# Output of a DFT surrogate for real and hypothetical materials (not calculations)

## Ba3Ti gate electrode on alumina
ML-r2SCAN results
remark: a learned potential made the glass; this method failed a lab check
effective work function (EWF): 3.27 eV

## RuSr gate electrode on zirconia
ML-r2SCAN results
remark: a learned potential made the glass; this method failed a lab check
effective work function (EWF): 3.56 eV

## Zn3Si on amorphous ZrO2
ML-r2SCAN results
remark: a learned potential made the glass; this method failed a lab check
effective work function (EWF): 3.93 eV

## crystalline Hf3Ti gate electrode on alumina, interfacial oxygen 7 nm⁻²
ML-r2SCAN results
remark: a learned potential made the glass; this method failed a lab check
effective work function (EWF): 3.42 eV